crystal	symmetry	theory	Im ε<sub>inter</sub> at ħω = 1.25 eV
CuFePt<sub>3</sub>Y	P-6m2, #187	ML-DFT (r2SCAN)	35.9
Sr<sub>3</sub>TiY<sub>8</sub>	R3m, #160	ML-DFT (r2SCAN)	27.0
Ba2Ga24Fe3Ni13Ru	Cm	ML-DFT (r2SCAN)	33.9
BiFe<sub>21</sub>Pd<sub>4</sub>	Immm, #71	ML-DFT (r2SCAN)	28.7
IrPd<sub>12</sub>Te<sub>4</sub>	Im-3m, #229	ML-DFT (r2SCAN)	24.9
MnTa<sub>2</sub>Zn	Fm-3m, #225	ML-DFT (r2SCAN)	31.7
Ag<sub>3</sub>In<sub>2</sub>Rh<sub>2</sub>	P-1, #2	ML-DFT (r2SCAN)	22.2
AlCa<sub>4</sub>In<sub>2</sub>	R-3m, #166	ML-DFT (r2SCAN)	29.6